Estimates, from a fitted model

Columns: ML-estimated band gap [eV]; ML-estimated thermal conductivity k [W/(m K)]
Li$_{0.9}$EuAg$_{0.1}$PSe$_4$ = 2.0 1.1
Ni(NbO$_2$)$_2$ = 0.47 3.0
Ba3Sn0.83Bi2.17Se8 = 0.79 0.42
Zn$_2$Ni(OH)$_6$ = 4.1 3.1
Cd6S5Cl2 = 2.4 1.5
SrAg$_2$MnTe$_4$ (I222, #23) = 0.44 1.8
As$_{0.16}$P$_{0.84}$ = 0.19 12
Ba$_3$CrO$_5$Cl$_2$ = 2.1 1.5
Ga$_2$SSe$_2$O$_{10}$ = 5.0 1.9
Y$_3$CsGeSe$_7$ = 2.0 0.68
In$_4$H$_{19}$Cs$_{19}$Hg$_7$N$_4$Se$_{19}$ = 2.0 0.45
Cu$_2$PS$_3$ = 2.3 2.1
Cs$_4$MgO$_3$ = 2.8 0.9
NaSbTe$_{1.7}$Al$_{0.3}$ = 0.9 0.50
K$_3$EuZn$_4$O$_{12}$ = 2.1 2.3
Ge$_{0.94}$Si$_{0.06}$O$_2$ (P3$_1$21, #152) = 5.4 7.3